Within ML-HSE06, a (121)-oriented W₄Mo₃Se₆S₁₀ surface in I-4, no. 82 (from the bulk band edges) is found to have an ionisation energy of 5.54 eV.